Machine-learning estimates, not calculations

According to ML-estimated HSE06, a Mg_Si substitution next to a K interstitial in zinc-blende SiC has a binding energy (positive if they attract) (between neutral defects) of 2.64 eV.